Ir(111) deposited on AlF$_{3}$(11$\bar{2}$0) by ML-r²SCAN+rVV10 with HSE06 band edges => n-type Schottky barrier 2.3 eV
Pd(111) deposited on YVO$_{4}$(110) by ML-r²SCAN+rVV10 with HSE06 band edges => n-type Schottky barrier 0.8 eV
Ga(010) deposited on CaO(110) by ML-r²SCAN+rVV10 with HSE06 band edges => n-type Schottky barrier 1.7 eV
Au(001) deposited on AlF$_{3}$(11$\bar{2}$0) by ML-r²SCAN+rVV10 with HSE06 band edges => n-type Schottky barrier 2.0 eV